To the reader: each result here is what a machine-learned model estimates the named functional would give, not a calculation or measurement. Some random noise has been added.

[ML-predicted r2SCAN] The segregation energy per dopant atom for a single S atom replacing Ge at the Ge(110) face beneath a layer of TaC (remark: an idealized interface) is -3.4 eV.
ML-predicted r2SCAN+rVV10 | the V(110)/Y2O3(110) (bixbyite structure) interface after the addition of N at an areal density of 6.3 nm^-2 (remark: this method failed a lab check: a work of adhesion's change between two substrates) | relaxed separation work (lower of the values for leaving the impurity on the film or on the substrate) | 1.45 J/m²
Note that the ML-predicted r2SCAN minimum segregation energy (interface minus semiconductor interior, at the most favourable site) for interstitial Cl at the boundary between Si(001) and a film of Ta2Co (relaxed from COD 1524529) (remark: an idealized interface) is about -4.0 eV.
The ML-predicted HSE06 number for the binding energy (separated minus paired, all defects neutral) of an added Ru atom on top of the layer next to Si on the Se sublattice in monolayer WSe2 is 2.68 eV.
ML-predicted r2SCAN puts the work of separation for Co(0001) bonded to Al-ended LiAlO2(101) (γ-LiAlO2 structure) with 4.8e14 Al atoms per square centimetre in between (remark: not checked against measurements) at 2.34 J/m2.
Evaluating the pair dissociation energy (energy needed to split the neutral pair into isolated neutral defects) for Sc at a site normally held by Ge directly beside Pd at an interstitial site in SiGe, ordered as zinc blende (the real alloy is random) with ML-predicted HSE06 gives 2.7 eV.
Note that the ML-predicted HSE06 pair binding energy (neutral charge states, negative if unbound) for ZrSiO4 (I41/amd) with the Li interstitial sitting right next to one W atom in an interstitial position is 0.0 eV.
